A fitted model's guesses (not simulated directly):

Q: What does ML-r²SCAN give for Mg2BaAs2 in Pnma, no. 62?
A: The electron band mass is 0.5 m₀.

Task: estimate the ML-r2SCAN+rVV10 result for MgYKCl6 in P-31c, no. 163.
Answer: electron band mass 6 m₀

Q: What does ML-r2SCAN+rVV10 give for In2SiS3 in P21/m?
A: The electron band mass is 0.4 m₀.

Q: What does ML-r²SCAN give for benitoite-type barium zirconium silicate?
A: The electron band mass is 1.3 m₀.

Q: What does ML-r²SCAN give for AgH3F4 in R-3c, no. 167?
A: The electron band mass is 0.6 m₀.

Q: What does ML-r2SCAN+rVV10 give for P10H10W3S11O8 in P21?
A: The electron band mass is 9 m₀.

Task: estimate the ML-r²SCAN result for Sb12GeTe20 in I23.
Answer: electron band mass 0.3 m₀

Q: What does ML-r2SCAN+rVV10 give for C14H16N6NiO4S2 in P-1, no. 2?
A: The electron band mass is 8 m₀.

Q: What does ML-r²SCAN give for Be4WN4 in P3m1?
A: The electron band mass is 0.7 m₀.

Task: estimate the ML-r2SCAN+rVV10 result for C3H9In in R-3, no. 148.
Answer: electron band mass 0.8 m₀

Task: estimate the ML-r²SCAN result for NaPt(SO4)2 in C2/m.
Answer: electron band mass 4 m₀

Task: estimate the ML-r2SCAN+U result for PdV2MnF8 in P-1, no. 2.
Answer: electron band mass 8 m₀

Q: What does ML-r2SCAN+rVV10 give for ScIr2Rb3Se6 in C2/m, no. 12?
A: The electron band mass is 0.6 m₀.

Q: What does ML-r²SCAN give for NdFe3O6 in C2/c?
A: The electron band mass is 7 m₀.

Q: What does ML-r²SCAN give for Bi6TeO12 in R-3, no. 148?
A: The electron band mass is 1.2 m₀.

Task: estimate the ML-r²SCAN result for CsErP2O7 in P21/c.
Answer: electron band mass 0.5 m₀

Q: What does ML-r2SCAN+rVV10 give for C13H8LiF3P2O3S2 in P-1, no. 2?
A: The electron band mass is 6 m₀.

Task: estimate the ML-r2SCAN+rVV10 result for FrRbPb2Sn2 in Imm2.
Answer: electron band mass 0.4 m₀

Task: estimate the ML-r²SCAN result for PtAg2GeS4 in Pna2_1, no. 33.
Answer: electron band mass 0.5 m₀

Task: estimate the ML-r2SCAN+rVV10 result for FrHBrCl in Pm, no. 6.
Answer: electron band mass 0.4 m₀

Q: What does ML-r2SCAN+rVV10 give for C14H18Ag2Br4N2 in P2_1/c, no. 14?
A: The electron band mass is 5 m₀.

Q: What does ML-r2SCAN+rVV10 give for C20H20Cl2ZnAs4O2 in P-1, no. 2?
A: The electron band mass is 5 m₀.

Task: estimate the ML-r²SCAN result for copper tantalum telluride in P-42m, no. 111.
Answer: electron band mass 1.0 m₀

Q: What does ML-r2SCAN+rVV10 give for Ag2Ca4KCs4Cl15 in Pc, no. 7?
A: The electron band mass is 0.5 m₀.